Surrogate-model predictions

crystal & functional & remark & ideal work of separation (W_sep) [J m⁻²] \\
\hline
cubic Ir(111) on PbFCl-type NdOCl(001) & ML-predicted r2SCAN+rVV10 & this method failed a lab check: work of separation & 0.5 \\
δ-ZnCl₂(010) on tetragonal CdZnTe₂(001) [zincblende (100)] & ML-predicted r2SCAN+rVV10 & - & 0.7 \\